Surrogate-model predictions

Crystal	Method	Remark	Work of separation [J m-2]
Pm-3m TmMg(110) on Amm2 BaTiO3(100)	surrogate r2SCAN+rVV10	this method failed a lab check: work of separation	2.66
V3B4(001) (Immm)/barium zincate (01-12) (P3121)	surrogate r2SCAN+rVV10	this method failed a lab check: work of separation	2.3
hafnium dihydride (101) (I4/mmm)/lanthanum bromide (10-10) (P63/m)	surrogate r2SCAN+rVV10	this method failed a lab check: work of separation	0.37
P-4m2 InGaAs2(100) [zincblende (110)] on I4/mmm Th2N2Te(101)	surrogate r2SCAN+rVV10	-	0.69
ZrIr3(100) (Pm-3m)/SrZnF4(101) (I41/a)	surrogate r2SCAN+rVV10	this method failed a lab check: work of separation	1.87
gallium arsenide (110) (F-43m)/copper aluminum disulfide (101) (I-42d)	surrogate r2SCAN+rVV10	-	0.77
Cmcm Sr3Sn2O7(100) on I-4 ZnAl2Se4(100)	surrogate r2SCAN+rVV10	-	0.34
strontium(10-11) (P63/mmc)/dimolybdenum nitride (100) (I41/amd)	surrogate r2SCAN+rVV10	-	1.75
manganese aluminum (001) (P4/mmm)/lanthanum oxybromide (001) (P4/nmm)	surrogate r2SCAN+rVV10	this method failed a lab check: work of separation	0.39
yttrium disilicide (001) (I41/amd)/yttrium monosilicide (001) (Cmcm)	surrogate r2SCAN+rVV10	-	1.87
trimolybdenum silicide (110) (Pm-3n)/Ba2ZnBi2(010) (Ibam)	surrogate r2SCAN+rVV10	this method failed a lab check: work of separation	1.61
R-3m AgScO2(0001) on Cmc21 Si2N2O(100)	surrogate r2SCAN+rVV10	-	1.41
thorium monotelluride (110) (Pm-3m)/Cu2SiSe3(010) (Cc)	surrogate r2SCAN+rVV10	this method failed a lab check: work of separation	1.6
iron platinum (101) (P4/mmm)/Y4C5(100) (Pbam)	surrogate r2SCAN+rVV10	-	2.01
C2/m TiO(20-1) on Pnma NiSi(111)	surrogate r2SCAN+rVV10	-	2.74
copper dialuminide (101) (I4/mcm)/titanium(10-10) (P63/mmc)	surrogate r2SCAN+rVV10	-	3.68
cobalt(100) (Fm-3m)/diiron boride (211) (I4/mcm)	surrogate r2SCAN+rVV10	-	4.69
sodium iodide (100) (Fm-3m)/gallium antimonide (100) (F-43m)	surrogate r2SCAN+rVV10	-	0.37
tantalum digermanide (0001) (P6222)/CsS(010) (Immm)	surrogate r2SCAN+rVV10	this method failed a lab check: work of separation	0.99
Mo3B2(201) (P4/mbm)/InGaSb2(112) (P-4m2) [zincblende (110)]	surrogate r2SCAN+rVV10	this method failed a lab check: work of separation	2.12
titanium carbide (100) (Fm-3m)/barium bromide (100) (Pnma)	surrogate r2SCAN+rVV10	this method failed a lab check: work of separation	0.3
CuAu(101)/B-terminated zirconium diboride (0001) (aluminium diboride structure) interface	surrogate r2SCAN+rVV10	this method has passed no lab check, and failed one on pairs that react	3.39
titanium diantimonide (110) (I4/mcm)/tungsten carbide (11-20) (P-6m2)	surrogate r2SCAN+rVV10	-	3.39
SrSn(010) (Cmcm)/praseodymium oxytelluride (101) (I4/mmm)	surrogate r2SCAN+rVV10	this method failed a lab check: work of separation	0.72
I41/amd Sn(101) on P21/m TiS3(101)	surrogate r2SCAN+rVV10	this method failed a lab check: work of separation	0.47
Cd(0001) on Ca-ended CaTiO3(010) (orthorhombic perovskite structure)	surrogate r2SCAN+rVV10	this method failed a lab check: a work of adhesion's change between two substrates	0.55
calcium magnesium nitride (0001) (P-3m1)/OsAs2(010) (Pnnm)	surrogate r2SCAN+rVV10	-	0.85
lanthanum oxide (0001) (P-3m1)/neodymium aluminate (0001) (R-3c)	surrogate r2SCAN+rVV10	-	1.5
hafnium diboride (0001) (P6/mmm)/iridium oxide (100) (P42/mnm)	surrogate r2SCAN+rVV10	-	5.91
Rh(111) on PbWO4(101) (scheelite structure)	surrogate r2SCAN+rVV10	this method failed a lab check: a work of adhesion's change between two substrates	0.83
Pnnm CuSe2(101) on Fm-3m LaTe(100)	surrogate r2SCAN+rVV10	-	2.16
iridium(100) (Fm-3m)/YPt2(111) (Fd-3m)	surrogate r2SCAN+rVV10	-	4.99